{"compound": "NiSe4Zn", "space_group": "P21/c, No. 14", "method": "ML-HSE", "predicted band-gap energy [eV]": 1.1}
{"compound": "CaGe4O9", "space_group": "C2, No. 5", "system": "substitutional Zn on the Ge site (Zn_Ge), under the most favorable growth conditions for the defect", "method": "ML-r2SCAN with HSE06 band edges", "remark": "further charges may be stable", "formation energy with the Fermi level at midgap [eV]": 2.7}
{"compound": "ordered In0.25Al0.75Sb", "space_group": "P-43m, No. 215", "system": "temperature: 300", "method": "ML-r2SCAN+rVV10", "isotopically pure average lattice thermal conductivity at 300 K (r2SCAN, BTE) [W/m-K]": 22}
{"compound": "La2MgNS", "space_group": "P4/mmm, No. 123", "method": "ML-r²SCAN", "bulk modulus [GPa]": 86}
{"compound": "Fm-3m YP(100) on F-43m BeTe(110)", "method": "ML-r2SCAN+rVV10 with HSE06 band edges", "remark": "this method failed a lab check", "n-type barrier height [eV]": 1.5}
{"compound": "CH2ON4", "space_group": "P41212, No. 92", "method": "ML-r²SCAN", "average linear thermal expansion coefficient at 300 K [ppm/°C]": 27}
{"compound": "Al6Cu4Sc", "space_group": "P-6m2, No. 187", "method": "ML-r²SCAN", "predicted band-gap energy [eV]": 0.0}
{"compound": "Cu2CdIn2S5", "space_group": "Cm", "system": "Cu and Cd on each other's sites, charge: 0", "method": "ML-r²SCAN", "formation energy of a close antisite pair [eV]": 0.0}
{"compound": "Bi3InS6", "space_group": "Cmc21, No. 36", "system": "temperature: 300", "method": "ML-r2SCAN+rVV10", "isotopically pure average lattice thermal conductivity at 300 K (r2SCAN, BTE) [W/m-K]": 0.6}
{"compound": "β-Al0.5In0.5GaO3/β-Al0.75Ga1.25O3 on β-Al1.25Ga0.75O3(010)", "method": "an ML model of a dielectric-dependent hybrid + SOC", "remark": "this method failed a lab check", "conduction-band offset (second layer minus the first layer) [eV]": 1.1}
{"compound": "BaNb2O6", "space_group": "Pbam, No. 55", "system": "O vacancy defect (Vac_O)", "method": "ML-HSE", "remark": "further charges may be stable", "(0/-) level relative to the valence band maximum [eV]": 3.8}
{"compound": "Al7B8BiNa16O32", "space_group": "I-4, No. 82", "method": "ML-HSE", "predicted band-gap energy [eV]": 4.3}
{"compound": "Ga0.6875In0.3125As/In0.0625Al0.5625Ga0.375As, strained to GaAs (001)", "method": "ML-HSE06 + SOC", "remark": "this method failed a lab check", "conduction-band offset (second layer minus the first layer) [eV]": 0.6}
{"compound": "Pb0.5Sr0.5TiO3/Na0.5K0.5SbO3, strained to SrTiO3 (001)", "method": "an ML model of a dielectric-dependent hybrid + SOC", "remark": "this method failed a lab check", "valence-band offset (first layer minus the second layer) [eV]": 1.8}
{"compound": "Ni(001)/N-ended Ti3AlN(111) (antiperovskite structure)", "method": "ML-r2SCAN+rVV10", "remark": "this method failed a lab check", "ideal work of separation [J m⁻²]": 4.5}
{"compound": "I41md NbP(103) on a Cmce Ba5Sb4(100) substrate", "method": "ML-r2SCAN+rVV10 with HSE06 band edges", "remark": "this method failed a lab check", "n-type barrier height [eV]": 0.3}
{"compound": "I4/mmm Bi2O2Te(101) on P-3m1 Ba5Ta4O15(0001)", "method": "ML-r2SCAN+rVV10 with HSE06 band edges", "valence-band offset (film minus the substrate) [eV]": 2.9}
{"compound": "IrSiZr", "space_group": "Pnma, No. 62", "method": "ML-r²SCAN", "predicted band-gap energy [eV]": 0.0}
{"compound": "Ga0.5625Al0.4375Sb/Al0.75In0.25As, strained to InP (001)", "method": "ML-HSE06 + SOC", "remark": "this method failed a lab check", "valence-band offset (first layer minus the second layer) [eV]": 1.0}
{"compound": "Ca2Bi", "space_group": "I4/mmm", "method": "ML-r2SCAN+rVV10", "average linear thermal expansion coefficient at 300 K [ppm/°C]": 18}
{"compound": "Cmce Ba5Sn4(100) with an I-42d MgGeP2(001) overlayer", "method": "ML-r2SCAN+rVV10", "remark": "this method failed a lab check", "ideal work of separation [J m⁻²]": 1.6}
{"compound": "P42/nmc ZrO2(101)/Pm-3m Na3OCl(110) heterojunction, fit 2", "method": "ML-r2SCAN+rVV10 with HSE06 band edges", "valence-band offset (film minus the substrate) [eV]": -3.3}
{"compound": "melt-quenched amorphous Si–Zn–O (28.3 at.% Si, 7.5 at.% Zn and 64.2 at.% O)", "method": "ML-r2SCAN with HSE06's shift", "remark": "a learned potential made the glass; this method failed a lab check", "predicted Tauc gap [eV]": 5.1}
{"compound": "P3121 AlPO4(0001)/C2/c CaAl4O7(110) heterojunction", "method": "ML-r2SCAN+rVV10 with HSE06 band edges", "valence-band offset (film minus the substrate) [eV]": -1.1}